A fitted model's guesses for possibly hypothetical materials

| Compound | Method | Remark | Young's modulus of elasticity [GPa] |
|---|---|---|---|
| amorphous Zr71Co17Nb12 alloy | ML-r2SCAN | a learned potential made the glass; the modulus is about 15% above a fully relaxed glass's | 71 |
| amorphous In51Mn34Zn15 oxide | ML-r2SCAN+rVV10 | a learned potential made the glass | 89 |
| amorphous Si61Nb28B11 oxide | ML-r2SCAN+rVV10 | a learned potential made the glass | 54 |
| amorphous 62.1SiO2-27.6Na2O-10.3B2O3 (mol%) | ML-r2SCAN+rVV10 | a learned potential made the glass | 44.2 |
| a-Si23Sb17Te37Se23 | ML-r2SCAN+rVV10 | a learned potential made the glass | 16.5 |
| amorphous 34.7Nb2O5-26.6Ta2O5-38.7ZrO2 (mol%) | ML-r2SCAN+rVV10 | a learned potential made the glass | 87 |
| a-Sb25Te53S22 | ML-r2SCAN+rVV10 | a learned potential made the glass | 20.4 |
| amorphous 68.5TiO2-21WO3-10.5Al2O3 (mol%) | ML-r2SCAN+rVV10 | a learned potential made the glass | 97 |
| amorphous Zn61Al27Ga12 oxide | ML-r2SCAN+rVV10 | a learned potential made the glass | 100 |
| a-Ge24Si14Se62 | ML-r2SCAN+rVV10 | a learned potential made the glass | 17.6 |
| amorphous B54Y25Si21 oxide | ML-r2SCAN+rVV10 | a learned potential made the glass | 67 |
| a-C63H16La21 (mass density 3.063 g cm⁻³) | ML-r2SCAN+rVV10 | a learned potential made the glass | 290 |